Surrogate-model predictions

{"formula": "Ge2ON2 (100) [Cmc2_1] on top of CaPdF6 (11-20) [R-3]", "xc": "ML-predicted r2SCAN+rVV10", "work of separation per unit area [J/m2]": 1.46}
{"formula": "Fd-3m Bi2Ru2O7(100) on R-3c IrF3(10-14)", "xc": "ML-predicted r2SCAN+rVV10", "remark": "this method failed a lab check: work of separation", "work of separation per unit area [J/m2]": 2.12}
{"formula": "TiIr3 (100) [Pm-3m] on top of GaSe (0001) [P6_3/mmc]", "xc": "ML-predicted r2SCAN+rVV10", "remark": "this method failed a lab check: work of separation", "work of separation per unit area [J/m2]": 1.31}
{"formula": "Rh (111) [Fm-3m] on top of CuGaSe2 (101) [I-42d]", "xc": "ML-predicted r2SCAN+rVV10", "remark": "this method failed a lab check: work of separation", "work of separation per unit area [J/m2]": 2.03}
{"formula": "P4/mmm Sr2Nb5O9(001) on Fdd2 Sr3P4(110)", "xc": "ML-predicted r2SCAN+rVV10", "remark": "this method failed a lab check: work of separation", "work of separation per unit area [J/m2]": 1.07}
{"formula": "YNbO4 (22-1) [C2/c] on top of Cu2CdGeS4 (010) [Pmn2_1]", "xc": "ML-predicted r2SCAN+rVV10", "work of separation per unit area [J/m2]": 0.66}
{"formula": "ZrTe2 (0001) [P-3m1] on top of SiC2N4 (100) [Pn-3m]", "xc": "ML-predicted r2SCAN+rVV10", "remark": "this method failed a lab check: work of separation", "work of separation per unit area [J/m2]": 0.2}
{"formula": "Pm-3m YMg(110) on P213 OsSi(110)", "xc": "ML-predicted r2SCAN+rVV10", "remark": "this method failed a lab check: work of separation", "work of separation per unit area [J/m2]": 3.41}
{"formula": "ZrAl3 (101) [I4/mmm] on top of Ge (110) [Fd-3m]", "xc": "ML-predicted r2SCAN+rVV10", "remark": "this method failed a lab check: work of separation", "work of separation per unit area [J/m2]": 2.35}
{"formula": "SrCO3 (101) [Pnma] on top of RbI (100) [Fm-3m]", "xc": "ML-predicted r2SCAN+rVV10", "work of separation per unit area [J/m2]": 0.54}
{"formula": "Ir3Si4 (100) [Pnma] on top of Ni3N (10-11) [P6_322]", "xc": "ML-predicted r2SCAN+rVV10", "work of separation per unit area [J/m2]": 4.39}
{"formula": "ZrB2 (10-11) [P6/mmm] on top of YH2 (111) [Fm-3m]", "xc": "ML-predicted r2SCAN+rVV10", "work of separation per unit area [J/m2]": 2.03}
{"formula": "HfIr3 (111) [Pm-3m] on top of CuAl (10-1) [C2/m]", "xc": "ML-predicted r2SCAN+rVV10", "work of separation per unit area [J/m2]": 4.25}
{"formula": "FeAl3Si2 (100) [Pbcn] on top of SnF3 (100) [Fm-3m]", "xc": "ML-predicted r2SCAN+rVV10", "remark": "this method failed a lab check: work of separation", "work of separation per unit area [J/m2]": 0.96}
{"formula": "Al(111) on Mo-ended MoB2(0001) (rhombohedral MoB2 structure)", "xc": "ML-predicted r2SCAN+rVV10", "remark": "this method has passed no lab check, and failed one on pairs that react", "interface separation energy [J/m2]": 4.06}
{"formula": "NbC (100) [Fm-3m] on top of Rb2SnCl6 (100) [Fm-3m]", "xc": "ML-predicted r2SCAN+rVV10", "remark": "this method failed a lab check: work of separation", "work of separation per unit area [J/m2]": 0.31}
{"formula": "TaN (10-10) [P-6m2] on top of Mo2N (100) [I4_1/amd]", "xc": "ML-predicted r2SCAN+rVV10", "work of separation per unit area [J/m2]": 3.83}
{"formula": "LaH2 (111) [Fm-3m] on top of Ni (100) [Fm-3m]", "xc": "ML-predicted r2SCAN+rVV10", "work of separation per unit area [J/m2]": 2.83}
{"formula": "Tl (0001)/TiO2-terminated SrTiO3 (001)", "xc": "ML-predicted r2SCAN+rVV10", "remark": "this method failed a lab check: a work of adhesion's change between two substrates", "interface separation energy [J/m2]": 0.65}
{"formula": "NdBO3 (100) [Pnma] on top of SeO2 (100) [P4_2/mbc]", "xc": "ML-predicted r2SCAN+rVV10", "work of separation per unit area [J/m2]": 0.74}
{"formula": "Nb3Se4 (10-10) [P6_3/m] on top of ZnO (10-10) [P6_3mc]", "xc": "ML-predicted r2SCAN+rVV10", "remark": "this method failed a lab check: work of separation", "work of separation per unit area [J/m2]": 1.25}
{"formula": "Ir (100) [Fm-3m] on top of RbCaF3 (100) [Pm-3m]", "xc": "ML-predicted r2SCAN+rVV10", "remark": "this method failed a lab check: work of separation", "work of separation per unit area [J/m2]": 0.68}
{"formula": "Pd (110) [Fm-3m] on top of In2Ge2O7 (010) [C2/m]", "xc": "ML-predicted r2SCAN+rVV10", "remark": "this method failed a lab check: work of separation", "work of separation per unit area [J/m2]": 1.63}
{"formula": "Pt2Si3 (0001) [P6_3/mmc] on top of SiC2N4 (110) [Pn-3m]", "xc": "ML-predicted r2SCAN+rVV10", "remark": "this method failed a lab check: work of separation", "work of separation per unit area [J/m2]": 0.8}